| compound | symmetry | method | remark | result |
|---|---|---|---|---|
| Tl2TiO3 | P2_1/m | ML-r2SCAN | - | mean electron effective mass 0.7 electron masses |
| amorphous Al39S61 | - | ML-r2SCAN with HSE06's shift | a learned potential made the glass; this method failed a lab check | predicted Tauc gap 3.5 eV |
| Rb2NpPaPb2O12 | P-31m | ML-r2SCAN | - | mean electron effective mass 15 electron masses |
| amorphous silicon yttrium lanthanum oxide (Si0.45Y0.32La0.23O1.725) | - | an ML model of a learned potential | - | density 4.3 g/cm³ |
| TlGaSiO4 | P31c | ML-r2SCAN | without LO-TO splitting | highest zone-center phonon frequency 1056 cm⁻¹ |
| Al3OF7 | Pmn21 | ML-r2SCAN | - | shear modulus 81 GPa |
| ReSb3Ru2Pt3 | P4/nmm | ML-r2SCAN | - | resistivity at 300 K 38 μΩ cm |
| I4/mmm Ba2ZrO4(001) covered by Pnma SnS(100) | - | ML-r2SCAN+rVV10 with HSE06 band edges | - | valence offset (film less substrate) 2.0 eV |